- TiGe₂O₆ (C2, no. 5): ML-r²SCAN (remark: without LO-TO splitting) highest phonon wavenumber at q = 0 (without LO–TO splitting) 939 cm^-1
- Ti₆CuBiP₂O₁₇ (P1̄, no. 2): ML-r2SCAN+U (remark: without LO-TO splitting) highest phonon wavenumber at q = 0 (without LO–TO splitting) 1066 cm^-1